Crystal	Space group	System	Theory	Remark	Result
K$_2$NaMgBr$_5$	Cmc2$_1$, No. 36	-	ML-r²SCAN+rVV10	-	effective mass (holes) 4 m₀
two-layer SiSb$_2$Te$_4$	-	-	ML-r²SCAN+rVV10	this method failed a lab check	work of separation W$_{sep}$ 0.33 J m-2
GeS2	I-42d	Ga on Ge's site	ML-r²SCAN with HSE06 band edges	further charges may be stable	(−/0) defect level above the top of the valence band 0.8 eV
Lu$_2$BeW	P2$_1$/m, No. 11	-	ML-DFT (r2SCAN)	-	formation enthalpy 0.1 eV/atom
(0001) Dy$_5$Ta$_3$Ge$_5$Ir$_6$ surface	P$\bar{3}$1c, No. 163	-	ML-DFT (r2SCAN)	-	surface energy σ 1.6 J m-2
Co$_{21}$C$_2$Ga$_6$	Fm$\bar{3}$m, No. 225	neutral Co vacancy (V$_{Co}$), Co-rich	ML-DFT (r2SCAN)	-	E$_f$ 0.5 eV
V5CrB4Au2N3	I4/mmm	-	ML-DFT (r2SCAN)	-	B$_0$ 232 GPa
V$_4$CdAg$_6$Sb$_3$Te$_{23}$	P$\bar{4}$, No. 81	-	ML-hybrid DFT (HSE06)	-	predicted bandgap energy 0.0 eV
(NH$_4$)$_2$MoO$_4$	Imm2, No. 44	-	ML-DFT (r2SCAN)	-	effective mass (holes) 6 m₀
HfO(SO$_4$)	Pnma, No. 62	-	ML-hybrid DFT (HSE06)	-	predicted bandgap energy 6.1 eV
Ca$_3$GdAg$_3$Cl$_{12}$	I$\bar{4}$, No. 82	-	ML-r²SCAN+rVV10	-	m$_e$* 24 m₀
Rh (111)/rock salt-structured TaN (110) interface	-	-	ML-r²SCAN+rVV10	this method failed a lab check	W$_{sep}$ 4.8 J m-2
KTa$_{0.75}$Sb$_{0.25}$O$_3$/SrHfO$_3$ heterojunction grown on KNbO$_3$(001)	-	-	an ML model of a dielectric-dependent hybrid+SOC	this method failed a lab check	valence band lineup (KTa$_{0.75}$Sb$_{0.25}$O$_3$ measured from SrHfO$_3$) 0.0 eV
P6$_3$/mmc La (0001)/P2$_1$3 RhSi (110)	-	-	ML-r²SCAN+rVV10	this method failed a lab check	W$_{sep}$ 3.2 J m-2
Ba$_2$Au$_7$V	P$\bar{4}$m2, No. 115	-	ML-DFT (r2SCAN)	-	plasma frequency 2.6 eV
Mg$_2$Ir$_3$Ga$_2$	R$\bar{3}$m, No. 166	-	ML-DFT (r2SCAN)	-	formation enthalpy -0.4 eV/atom
Pm$\bar{3}$m SrTiO$_3$ (110)/F$\bar{4}$3m AlAs (100) interface	-	-	ML-r²SCAN+rVV10 with HSE06 band edges	-	valence band lineup (SrTiO$_3$ measured from AlAs) -2.9 eV
Mg$_3$MnSe$_4$	F222, No. 22	neutral Mn vacancy (V$_{Mn}$), Mn-rich	ML-r²SCAN+rVV10	-	E$_f$ 3.9 eV
Pr5Ru2O12	C2/m	-	ML-r²SCAN+rVV10	4f levels left out	predicted bandgap energy 1.0 eV
Ta$_{0.84}$Sr$_{0.16}$O$_x$ glass	-	-	ML-r²SCAN with HSE06's shift	a learned potential made the glass; this method failed a lab check	predicted optical band gap E$_g$ from the Tauc plot 4.7 eV
I4/mmm CaO$_2$ (001)/Cmcm Ca$_3$VN$_3$ (100) interface	-	-	ML-r²SCAN+rVV10 with HSE06 band edges	-	valence band lineup (CaO$_2$ measured from Ca$_3$VN$_3$) -2.6 eV
Ba$_7$Zr$_5$Sc$_6$TiN$_5$	Cmmm, No. 65	-	ML-DFT (r2SCAN)	-	B$_0$ 34 GPa
Y$_8$As$_3$TeSe$_4$	R$\bar{3}$m, No. 166	-	ML-r²SCAN+rVV10	-	plasma frequency 4.0 eV
RbNiCo$_2$S$_4$	P$\bar{1}$, No. 2	-	ML-DFT (r2SCAN)	-	plasma frequency 1.1 eV